Estimates from a network trained on simulations for known or invented materials (not calculations)

W₅Al₂Ti₃O₂₀ in C2 / ML-r2SCAN+U / predicted gap slope with log volume 0.70 eV
V₁₉O₃₀ in P1 / ML-r2SCAN+U / longitudinal sound speed 8.23 km/s
Sn₅Te₄ in P4̄3m / ML-r2SCAN+rVV10 / colour CIELAB (L*) 74.9
SnFeCuLiTe₄ in I4̄ / ML-r2SCAN+U / lead of parallel spins over the best other order -24 meV per magnetic atom